# Output of a DFT surrogate (not first-principles results)

ML-r2SCAN on a learned potential's paths run on Cs2Ru(NiO)Cl5·2H2O (P21/c), Cs migration by the vacancy mechanism, charge: 1, path: the easiest finished: migration barrier Em = 0.52 eV
ML-HSE06 on a learned potential's paths run on Zn4Al2O7 (R-3m), Zn migration by the interstitial mechanism, charge: 1, path: the easiest finished: migration barrier Em = 0.65 eV
ML-r2SCAN on a learned potential's paths run on ZnPd (Pm-3m, #221), Pd_i diffusion, path: the easiest finished: migration barrier Em = 0.34 eV
ML-r2SCAN on a learned potential's paths run on In2YLiNa2S6 (C2/m, #12), V_Na migration, ion charge: 1, path: the easiest finished: migration barrier Em = 0.75 eV